Output of a DFT surrogate for possibly hypothetical materials:

hexagonal C(0001) grown on orthorhombic BaBr2(100), lattice match 2 by ML-r2SCAN+rVV10 → d_min (film–substrate) 3.5 Å
cubic ScAl3(100) grown on cubic Nb3Pt(110), lattice match 4 by ML-r2SCAN+rVV10 → d_min (film–substrate) 2.6 Å
monoclinic HgCdO2(11-1) grown on cubic Au(111), lattice match 4 by ML-r2SCAN+rVV10 → d_min (film–substrate) 2.3 Å
Pbam Ca2SnO4(010) on Pm-3m BaSnO3(110), fit 2 by ML-r2SCAN+rVV10 → d_min (film–substrate) 2.1 Å
Cmcm TiSi2(021) on R-3 ZnTiO3(10-14) by ML-r2SCAN+rVV10 → d_min (film–substrate) 1.7 Å
Fm-3m Al(111) on P-31m BaSb2O6(10-12) by ML-r2SCAN+rVV10 → d_min (film–substrate) 1.8 Å
cubic NaF(100) grown on cubic VH2(110) by ML-r2SCAN+rVV10 → d_min (film–substrate) 2.1 Å
Pbca HfO2(010) on Pbam Ca2SnO4(101) by ML-r2SCAN+rVV10 → d_min (film–substrate) 2.0 Å
Im-3m Li(100) on Pm-3m SrZrO3(100) by ML-r2SCAN+rVV10 → d_min (film–substrate) 1.9 Å
4H SiC(11-20) grown on rhombohedral Ba2PCl(01-12), lattice match 2 by ML-r2SCAN+rVV10 → d_min (film–substrate) 2.2 Å
orthorhombic LaCrO3(001) grown on orthorhombic Ca2SiO4(100), lattice match 2 by ML-r2SCAN+rVV10 → d_min (film–substrate) 2.2 Å
hexagonal NiSb(0001) grown on cubic Si(110), lattice match 2 by ML-r2SCAN+rVV10 → d_min (film–substrate) 2.2 Å
monoclinic Ta2O5(100) grown on cubic InP(110) by ML-r2SCAN+rVV10 → d_min (film–substrate) 2.2 Å
cubic MgAl2O4(110) grown on cubic Ar(100) by ML-r2SCAN+rVV10 → d_min (film–substrate) 3.1 Å
tetragonal BiOCl(001) grown on tetragonal Y2BiO2(103) by ML-r2SCAN+rVV10 → d_min (film–substrate) 2.8 Å
monoclinic Ni3Sn4(100) grown on tetragonal YPO4(100) by ML-r2SCAN+rVV10 → d_min (film–substrate) 2.0 Å